# Learned estimates of DFT results for real and hypothetical materials (not first-principles results)

[ML-HSE] N1 O1 Ta1 (space group C2/m, No. 12), point defect W_{Ta} (remark: further charges may be stable): transition level above valence band (+1/0) = 2.81 eV